Estimates from a network trained on simulations for real and hypothetical materials (not first-principles results).

cubic Li₂ZnSn [F4̄3m, No. 216] was studied in ML-r²SCAN, where its highest figure of merit for piezoelectric energy harvesting equals 1.56 GPa.